Estimated by a model fitted to DFT

crystal	method	remark	result
cubic NbN(100)/rhombohedral BaSiF6(11-20) stack	ML-estimated r²SCAN+rVV10	this method failed a lab check: work of separation	work per unit area to separate the interface into two free surfaces 0.53 J/m2
cubic Al(111)/hexagonal YCo5(0001) stack	ML-estimated r²SCAN+rVV10	-	work per unit area to separate the interface into two free surfaces 4.69 J/m2
Ti(0001) on TaN(11−20) (ε-TaN structure)	ML-estimated r²SCAN+rVV10	this method has passed no lab check, and failed one on pairs that react	reversible work per unit area to separate the interface into two free surfaces 4.7 J/m2
tetragonal MgGeP2(110)/orthorhombic GeF2(100) stack	ML-estimated r²SCAN+rVV10	-	work per unit area to separate the interface into two free surfaces 0.74 J/m2
tetragonal V5Si3(100)/cubic NdTe(100) stack	ML-estimated r²SCAN+rVV10	-	work per unit area to separate the interface into two free surfaces 2.37 J/m2
Be(0001) in contact with rutile-type GeO2(101)	ML-estimated r²SCAN+rVV10	this method failed a lab check: a work of adhesion's change between two substrates	reversible work per unit area to separate the interface into two free surfaces 2.33 J/m2
hexagonal Dy(0001)/cubic ThNiSn(110) stack	ML-estimated r²SCAN+rVV10	this method failed a lab check: work of separation	work per unit area to separate the interface into two free surfaces 2.46 J/m2
P-31m Ta2N(10-10) on P63/mmc Pm(0001)	ML-estimated r²SCAN+rVV10	-	work per unit area to separate the interface into two free surfaces 2.97 J/m2
R-3m KLaO2(0001) on Pnma SrIn2O4(100)	ML-estimated r²SCAN+rVV10	-	work per unit area to separate the interface into two free surfaces 1.16 J/m2
P6/mmm La10Si8O3(10-10) on P4/mmm TaRu(110)	ML-estimated r²SCAN+rVV10	-	work per unit area to separate the interface into two free surfaces 3.11 J/m2
cubic K(110)/trigonal SiO2(10-10) stack	ML-estimated r²SCAN+rVV10	this method failed a lab check: work of separation	work per unit area to separate the interface into two free surfaces 1.86 J/m2
C2/m Pt3Si(10-1) on I4/mcm Mo5Si3(110)	ML-estimated r²SCAN+rVV10	-	work per unit area to separate the interface into two free surfaces 4.15 J/m2
tetragonal BaNb7O9(001)/orthorhombic HfGe2(010) stack	ML-estimated r²SCAN+rVV10	-	work per unit area to separate the interface into two free surfaces 1.6 J/m2
cubic FeNi3(100)/rhombohedral IrF3(10-14) stack	ML-estimated r²SCAN+rVV10	this method failed a lab check: work of separation	work per unit area to separate the interface into two free surfaces 3.24 J/m2
hexagonal Hf(0001)/tetragonal WSi2(101) stack	ML-estimated r²SCAN+rVV10	-	work per unit area to separate the interface into two free surfaces 4.42 J/m2
rhombohedral Bi(01-12)/orthorhombic Hf3AlN(001) stack	ML-estimated r²SCAN+rVV10	-	work per unit area to separate the interface into two free surfaces 2.13 J/m2
Pnnm Pd2B(101) on Fm-3m SnTe(110)	ML-estimated r²SCAN+rVV10	this method failed a lab check: work of separation	work per unit area to separate the interface into two free surfaces 1.33 J/m2
K(110) in contact with Pd-terminated PdCoO2(0001)	ML-estimated r²SCAN+rVV10	this method has passed no lab check, and failed one on pairs that react	reversible work per unit area to separate the interface into two free surfaces 1.43 J/m2
cubic Ir(100)/orthorhombic PtGe2(110) stack	ML-estimated r²SCAN+rVV10	-	work per unit area to separate the interface into two free surfaces 3.9 J/m2
cubic Ti3AlC(100)/cubic LaZn(110) stack	ML-estimated r²SCAN+rVV10	-	work per unit area to separate the interface into two free surfaces 2.56 J/m2
Fm-3m NdSb(100) on I41/amd Zr9S2(001)	ML-estimated r²SCAN+rVV10	-	work per unit area to separate the interface into two free surfaces 1.91 J/m2
Ag(001) in contact with CoSi(001)	ML-estimated r²SCAN+rVV10	this method has passed no lab check, and failed one on pairs that react	reversible work per unit area to separate the interface into two free surfaces 2.21 J/m2
P-43m Cu3NbS4(110) on Pnma CaZrO3(100)	ML-estimated r²SCAN+rVV10	-	work per unit area to separate the interface into two free surfaces 1.01 J/m2
rhombohedral Cs2O(0001)/cubic SrCl2(111) stack	ML-estimated r²SCAN+rVV10	-	work per unit area to separate the interface into two free surfaces 0.19 J/m2
cubic Ir2P(110)/orthorhombic Co2Si(100) stack	ML-estimated r²SCAN+rVV10	-	work per unit area to separate the interface into two free surfaces 4.08 J/m2
Y(0001) in contact with β-gallia-type Ga2O3(100)	ML-estimated r²SCAN+rVV10	this method failed a lab check: a work of adhesion's change between two substrates	reversible work per unit area to separate the interface into two free surfaces 2.12 J/m2
tetragonal TaTe4(100)/cubic CoAl(111) stack	ML-estimated r²SCAN+rVV10	-	work per unit area to separate the interface into two free surfaces 2.27 J/m2
cubic SmRh(100)/hexagonal Hf3Al3C5(0001) stack	ML-estimated r²SCAN+rVV10	-	work per unit area to separate the interface into two free surfaces 3.96 J/m2
Mg(0001) in contact with graphite-type C(0001)	ML-estimated r²SCAN+rVV10	this method failed its lab check	reversible work per unit area to separate the interface into two free surfaces 0.27 J/m2
hexagonal La(0001)/monoclinic Ta2O5(110) stack	ML-estimated r²SCAN+rVV10	this method failed a lab check: work of separation	work per unit area to separate the interface into two free surfaces 2.36 J/m2
cubic LuMg(100)/rhombohedral LaAlO3(10-14) stack	ML-estimated r²SCAN+rVV10	this method failed a lab check: work of separation	work per unit area to separate the interface into two free surfaces 2.08 J/m2
Tl(0001) in contact with polar orthorhombic hafnia-type ZrO2(210)	ML-estimated r²SCAN+rVV10	this method failed a lab check: a work of adhesion's change between two substrates	reversible work per unit area to separate the interface into two free surfaces 0.61 J/m2